Machine-learning estimates, not calculations

ML-predicted HSE06 predicts that a Sr<sub>Hf</sub>-Cr<sub>i</sub> pair in monoclinic hafnium oxide (P2<sub>1</sub>/c) has a binding energy of the complex (positive means attraction) for neutral defects of 5.56 eV.
ML-HSE06 predicts that a N<sub>Si</sub>-Na<sub>i</sub> pair in diamond cubic silicon (Fd-3m) has a binding energy of the complex (positive means attraction) for E<sub>F</sub> at the CBM of 1.16 eV.
ML-predicted HSE06 predicts that a Be<sub>Al</sub>-Mg<sub>Al</sub> pair in theta-alumina (C2/m) has a binding energy of the complex (positive means attraction) for Be<sub>Al</sub><sup>0</sup> + Mg<sub>Al</sub><sup>-</sup> → (Be<sub>Al</sub>–Mg<sub>Al</sub>)<sup>-</sup> of 0.18 eV.
estimated r2SCAN predicts that Co-vacancy-assisted migration of Co-site B in hcp cobalt (P6<sub>3</sub>/mmc) has a migration barrier of 0.76 eV.
estimated HSE06 gives a Mg<sub>In</sub>-Y<sub>In</sub> pair in zinc-blende indium phosphide (F-43m) a binding energy of the complex (positive means attraction) for neutral defects of 0 eV.
ML-estimated HSE06 gives a N<sub>O</sub>-V<sub>Si</sub> pair in sinoite (disilicon dinitride oxide) (remark: shallow levels aren't counted) an ε(+/0) − E<sub>v</sub> of 1.6 eV.
ML-predicted HSE06 predicts that As on N's site next to Sr on Al's site in wurtzite AlN (P63mc) has a binding energy of the complex (positive means attraction) for As<sub>N</sub><sup>+</sup> + Sr<sub>Al</sub><sup>-</sup> → (As<sub>N</sub>–Sr<sub>Al</sub>)<sup>0</sup> of 0.95 eV.
ML-predicted HSE06 gives a Te<sub>O</sub>-Y<sub>Zr</sub> pair in zircon (ZrSiO<sub>4</sub>) a binding energy of the complex (positive means attraction) for Te<sub>O</sub><sup>0</sup> + Y<sub>Zr</sub><sup>-</sup> → (Te<sub>O</sub>–Y<sub>Zr</sub>)<sup>-</sup> of 0.2 eV.
ML-estimated HSE06 gives a S<sub>C</sub>-S<sub>Si</sub> pair in 3C-silicon carbide (F-43m) a binding energy of the complex (positive means attraction) for neutral defects of 1.58 eV.
surrogate HSE06 predicts that Cu on B's site next to Ta on B's site in h-BN (P63/mmc) (remark: shallow levels aren't counted) has an ε(0/-) − E<sub>v</sub> of 3.73 eV.
ML-estimated HSE06 predicts that a Ga<sub>Si</sub>-Te<sub>O</sub> pair in alpha-quartz silica (remark: shallow levels aren't counted) has an ε(+/0) − E<sub>v</sub> of 2.64 eV.
ML-HSE06 predicts that Ca on Ga's site next to Sn on In's site in InGaZnO4 (P2/m) (an ordered alloy) has a binding energy of the complex (positive means attraction) for Ca<sub>Ga</sub><sup>0</sup> + Sn<sub>In</sub><sup>+</sup> → (Ca<sub>Ga</sub>–Sn<sub>In</sub>)<sup>+</sup> of 0.11 eV.
estimated HSE06 predicts that an As<sub>C</sub>-Cr<sub>i</sub> pair in carbon (C) (Fd-3m) has a binding energy of the complex (positive means attraction) for As<sub>C</sub><sup>+</sup> + Cr<sub>i</sub><sup>-</sup> → (As<sub>C</sub>–Cr<sub>i</sub>)<sup>0</sup> of 2.74 eV.
ML-predicted HSE06 gives interstitial Li next to interstitial Li in diamond-cubic Ge (Fd-3m) (remark: shallow levels aren't counted) an ε(2+/0) − E<sub>v</sub> of 0.63 eV.
estimated HSE06 gives a Ni<sub>Zr</sub>-V<sub>Zr</sub> pair in monoclinic zirconia (P2<sub>1</sub>/c) (remark: shallow levels aren't counted) an ε(3-/4-) − E<sub>v</sub> of 2.3 eV.
ML-HSE06 predicts that substitutional Mg on the In site complexed with a vanadium interstitial in cubic indium oxide (remark: shallow levels aren't counted) has an ε(2+/+) − E<sub>v</sub> of 2.52 eV.
surrogate HSE06 predicts that F on N's site next to interstitial Be in wurtzite GaN (P63mc) (remark: shallow levels aren't counted) has an ε(4+/2+) − E<sub>v</sub> of 1.43 eV.
ML-predicted HSE06 gives an Al<sub>Ge</sub>-Te<sub>O</sub> pair in tetragonal germanium dioxide a binding energy of the complex (positive means attraction) for Al<sub>Ge</sub><sup>-</sup> + Te<sub>O</sub><sup>+</sup> → (Al<sub>Ge</sub>–Te<sub>O</sub>)<sup>0</sup> of 0.74 eV.
ML-r2SCAN gives Bi migration by the interstitial mechanism in ZnO (P63mc) (wurtzite, charge +5) a migration barrier of 1.82 eV.
ML-HSE06 gives a P<sub>Ga</sub>-Zn<sub>Ga</sub> pair in zinc-blende gallium arsenide a binding energy of the complex (positive means attraction) for neutral defects of 1.25 eV.
ML-estimated HSE06 predicts that an As<sub>Mo</sub>-Zn<sub>Mo</sub> pair in molybdenite (molybdenum disulfide) (P6<sub>3</sub>/mmc) (remark: shallow levels aren't counted) has an E<sub>c</sub> − ε(2-/3-) of 0.18 eV.
estimated HSE06 gives Cl on O's site next to Zr on Sc's site in cubic Sc2O3 (Ia-3) a binding energy of the complex (positive means attraction) for Cl<sub>O</sub><sup>+</sup> + Zr<sub>Sc</sub><sup>-</sup> → (Cl<sub>O</sub>–Zr<sub>Sc</sub>)<sup>0</sup> of 0.85 eV.
surrogate HSE06 predicts that F on O's site next to P on O's site in rutile TiO2 (P42/mnm) has a binding energy of the complex (positive means attraction) for neutral defects of 1.5 eV.
ML-HSE06 gives a H interstitial complexed with a vanadium interstitial in 3C-gallium phosphide (remark: shallow levels aren't counted) an ε(2+/+) − E<sub>v</sub> of 0.32 eV.
ML-HSE06 gives S migration by the interstitial mechanism in BeO (P63mc) (wurtzite, charge 0) a migration barrier of 1.52 eV.
ML-estimated HSE06 predicts that diffusion of interstitial As in β-silicon nitride (P6<sub>3</sub>/m) (triply positive) has a migration barrier of 0.4 eV.
ML-estimated HSE06 gives a Sc<sub>W</sub>-Si<sub>W</sub> pair in 2H-tungsten disulfide a binding energy of the complex (positive means attraction) for neutral defects of 0.33 eV.
ML-r2SCAN predicts that diffusion of interstitial Zn in β-gallium oxide (C2/m) (net charge 0) has a migration barrier of 0.46 eV.
estimated HSE06 predicts that a Hf<sub>Ti</sub>-H<sub>i</sub> pair in tetragonal strontium titanate has a binding energy of the complex (positive means attraction) for E<sub>F</sub> at the CBM of -0.16 eV.
ML-predicted HSE06 gives interstitial F next to interstitial H in MgO (Fm-3m) a binding energy of the complex (positive means attraction) for E<sub>F</sub> at the CBM of -0.15 eV.
surrogate r2SCAN predicts that Te-vacancy-assisted migration of Te-site C in zinc-blende ZnTe (F-43m) (doubly negative) has a migration barrier of 2.16 eV.
ML-predicted HSE06 gives a Ga<sub>Hf</sub>-La<sub>Zr</sub> pair in ordered Hf<sub>0.5</sub>Zr<sub>0.5</sub>O<sub>2</sub> (Pc) (chemically ordered alloy) a binding energy of the complex (positive means attraction) for Ga<sub>Hf</sub><sup>3-</sup> + La<sub>Zr</sub><sup>-</sup> → (Ga<sub>Hf</sub>–La<sub>Zr</sub>)<sup>4-</sup> of -0.14 eV.